Machine-learning estimates for real and hypothetical materials (not simulated directly):

ML-r2SCAN meta-GGA predicts that the (113) surface of In3Os (P-4m2) has a surface energy σ of 1.11 J/m².

ML-r2SCAN meta-GGA predicts that a (11$\bar{2}$3)-oriented surface of LaGe$_{12}$ (P6$_3$mc) has a surface energy σ of 0.87 J/m².